Estimated by a model fitted to DFT

α-GaN, (Cu<sub>i</sub>–Cd<sub>Ga</sub>) defect complex; ML-estimated HSE; binding energy (isolated defects minus complex) for Fermi energy at the conduction band edge: 0.72 eV
m-ZrO<sub>2</sub>, (Sc<sub>Zr</sub>–Fe<sub>Zr</sub>) defect complex; ML-HSE; binding energy (isolated defects minus complex) for (Fe<sub>Zr</sub>-Sc<sub>Zr</sub>)<sup>2+</sup> from Fe<sub>Zr</sub><sup>1+</sup> + Sc<sub>Zr</sub><sup>1+</sup>: 0.24 eV
wurtzite AlN (space group #186), (Sc<sub>Al</sub>–Ca<sub>Al</sub>) defect complex; ML-predicted HSE; binding energy (isolated defects minus complex) for (Ca<sub>Al</sub>-Sc<sub>Al</sub>)<sup>1+</sup> from Ca<sub>Al</sub><sup>1+</sup> + Sc<sub>Al</sub><sup>0</sup>: 0.06 eV
β-Si<sub>3</sub>N<sub>4</sub> (space group #176), (O<sub>N</sub>–Cd<sub>Si</sub>) defect complex; surrogate HSE; binding energy (isolated defects minus complex) for neutral pair from neutral constituents: 5.11 eV
beta-Ga2O3 (space group C2/m), Zn on Ga's site next to interstitial O; ML-estimated HSE; binding energy (isolated defects minus complex) for neutral pair from neutral constituents: 1.29 eV
2H-MoS<sub>2</sub> (space group #194), (v<sub>Mo</sub>–Y<sub>Mo</sub>) defect complex; ML-predicted HSE; binding energy (isolated defects minus complex) for (Y<sub>Mo</sub>-v<sub>Mo</sub>)<sup>0</sup> from Y<sub>Mo</sub><sup>1-</sup> + v<sub>Mo</sub><sup>0</sup> + h⁺: 1.59 eV
CuAu-I ordered InGaAs<sub>2</sub>, (W<sub>In</sub>–Mo<sub>Ga</sub>) defect complex, chemically ordered alloy; ML-predicted HSE; binding energy (isolated defects minus complex) for Fermi energy at the valence band edge: -0.49 eV
h-BN (space group P63/mmc), In on B's site next to Sc on B's site; ML-HSE; binding energy (isolated defects minus complex) for (In<sub>B</sub>-Sc<sub>B</sub>)<sup>1+</sup> from In<sub>B</sub><sup>1+</sup> + Sc<sub>B</sub><sup>0</sup>: 0.73 eV
HfO2 (space group Pca21), Nb on Hf's site next to S on O's site; surrogate HSE; binding energy (isolated defects minus complex) for (Nb<sub>Hf</sub>-S<sub>O</sub>)<sup>4-</sup> from Nb<sub>Hf</sub><sup>4-</sup> + S<sub>O</sub><sup>0</sup>: 1.12 eV
2H-WS<sub>2</sub> (space group #194), (F<sub>i</sub>–C<sub>W</sub>) defect complex; ML-estimated HSE; binding energy (isolated defects minus complex) for (C<sub>W</sub>-F<sub>i</sub>)<sup>3-</sup> from C<sub>W</sub><sup>2-</sup> + F<sub>i</sub><sup>1-</sup>: -0.7 eV
β-SiC, (Ti<sub>C</sub>–Cl<sub>Si</sub>) defect complex; estimated HSE; binding energy (isolated defects minus complex) for (Cl<sub>Si</sub>-Ti<sub>C</sub>)<sup>2+</sup> from Cl<sub>Si</sub><sup>2+</sup> + Ti<sub>C</sub><sup>0</sup>: 1.58 eV
ZrSiO4 (space group I41/amd), C on O's site next to La on Si's site; ML-HSE; binding energy (isolated defects minus complex) for Fermi energy at mid-gap: 1.91 eV
ZB InP, (Fe<sub>i</sub>–I<sub>P</sub>) defect complex; ML-HSE; binding energy (isolated defects minus complex) for (I<sub>P</sub>-Fe<sub>i</sub>)<sup>2+</sup> from I<sub>P</sub><sup>2+</sup> + Fe<sub>i</sub><sup>0</sup>: 0.09 eV
HfZrO<sub>4</sub> (space group #7), (Se<sub>O</sub>–K<sub>Hf</sub>) defect complex, chemically ordered alloy; ML-predicted HSE; binding energy (isolated defects minus complex) for Fermi energy at the conduction band edge: 0.37 eV
bixbyite In2O3 (space group Ia-3), Mo on In's site next to Si on In's site; ML-predicted HSE; binding energy (isolated defects minus complex) for neutral pair from neutral constituents: -0.07 eV
c-Si, defect pair of a substitutional vanadium atom and a substitutional Te atom; estimated HSE; binding energy (isolated defects minus complex) for (Te<sub>Si</sub>-vanadium<sub>Si</sub>)<sup>0</sup> from Te<sub>Si</sub><sup>0</sup> + vanadium<sub>Si</sub><sup>0</sup>: 1.45 eV
α-Al2O3 (space group R-3c), Sc on Al's site next to interstitial H; estimated HSE; binding energy (isolated defects minus complex) for neutral pair from neutral constituents: 0.25 eV
ZnTe (space group #216), (C<sub>i</sub>–C<sub>Zn</sub>) defect complex; ML-estimated HSE; binding energy (isolated defects minus complex) for (C<sub>Zn</sub>-C<sub>i</sub>)<sup>2+</sup> from C<sub>Zn</sub><sup>2+</sup> + C<sub>i</sub><sup>0</sup>: 1.58 eV
MgO (space group Fm-3m), Sc on Mg's site next to interstitial Be; estimated HSE; binding energy (isolated defects minus complex) for neutral pair from neutral constituents: 0.72 eV
zincite (ZnO), (Be<sub>i</sub>–Si<sub>Zn</sub>) defect complex; estimated HSE; binding energy (isolated defects minus complex) for neutral pair from neutral constituents: -0.72 eV
zinc-blende SiGe (space group F-43m), vacancy of Si next to interstitial Na, an ordered alloy; surrogate HSE; binding energy (isolated defects minus complex) for (v<sub>Si</sub>-Na<sub>i</sub>)<sup>0</sup> from v<sub>Si</sub><sup>1-</sup> + Na<sub>i</sub><sup>1+</sup>: 0.77 eV
C (space group #227), (Sb<sub>C</sub>–S<sub>C</sub>) defect complex; estimated HSE; binding energy (isolated defects minus complex) for (S<sub>C</sub>-Sb<sub>C</sub>)<sup>2+</sup> from S<sub>C</sub><sup>1+</sup> + Sb<sub>C</sub><sup>1+</sup>: -1.83 eV
quartz (SiO<sub>2</sub>) (space group #154), (I<sub>O</sub>–C<sub>Si</sub>) defect complex; estimated HSE; binding energy (isolated defects minus complex) for (C<sub>Si</sub>-I<sub>O</sub>)<sup>2+</sup> from C<sub>Si</sub><sup>1+</sup> + I<sub>O</sub><sup>1+</sup>: 1.43 eV
zinc-blende ZnSe (space group F-43m), Zr on Zn's site next to Zr on Zn's site; surrogate HSE; binding energy (isolated defects minus complex) for neutral pair from neutral constituents: 0.04 eV
diamond-cubic Ge, (Ni<sub>i</sub>–v<sub>Ge</sub>) defect complex; ML-predicted HSE; binding energy (isolated defects minus complex) for (v<sub>Ge</sub>-Ni<sub>i</sub>)<sup>2-</sup> from v<sub>Ge</sub><sup>2-</sup> + Ni<sub>i</sub><sup>0</sup>: 1.31 eV
2H-WSe<sub>2</sub>, (v<sub>Se</sub>–Fe<sub>W</sub>) defect complex; surrogate HSE; binding energy (isolated defects minus complex) for (Fe<sub>W</sub>-v<sub>Se</sub>)<sup>2-</sup> from Fe<sub>W</sub><sup>2-</sup> + v<sub>Se</sub><sup>0</sup>: 0.42 eV
zinc-blende GaSb (space group F-43m), C on Ga's site next to F on Sb's site; ML-predicted HSE; binding energy (isolated defects minus complex) for neutral pair from neutral constituents: 1.2 eV
tetragonal rutile SnO<sub>2</sub>, (Sc<sub>Sn</sub>–N<sub>O</sub>) defect complex; ML-estimated HSE; binding energy (isolated defects minus complex) for neutral pair from neutral constituents: 0.45 eV
cubic BAs (space group #216), (H<sub>i</sub>–Y<sub>B</sub>) defect complex; estimated HSE; binding energy (isolated defects minus complex) for neutral pair from neutral constituents: 0.4 eV
cuprite (Cu<sub>2</sub>O), (Fe<sub>i</sub>–In<sub>Cu</sub>) defect complex; ML-estimated HSE; binding energy (isolated defects minus complex) for (In<sub>Cu</sub>-Fe<sub>i</sub>)<sup>2+</sup> from In<sub>Cu</sub><sup>1+</sup> + Fe<sub>i</sub><sup>1+</sup>: -0.42 eV
cubic AlAs, (Be<sub>i</sub>–W<sub>Al</sub>) defect complex; surrogate HSE; binding energy (isolated defects minus complex) for (W<sub>Al</sub>-Be<sub>i</sub>)<sup>2+</sup> from W<sub>Al</sub><sup>0</sup> + Be<sub>i</sub><sup>2+</sup>: 0.65 eV
InGaZnO4 (space group P2/m), Hf on Ga's site next to interstitial O, an ordered alloy; ML-predicted HSE; binding energy (isolated defects minus complex) for (Hf<sub>Ga</sub>-O<sub>i</sub>)<sup>2+</sup> from Hf<sub>Ga</sub><sup>1+</sup> + O<sub>i</sub><sup>1+</sup>: -0.13 eV